Neural-network predictions for real and hypothetical materials (not first-principles results)

Within ML-r²SCAN, Th3Sb3S2 [P-6m2] is found to have a bulk modulus B_0 of 88 GPa.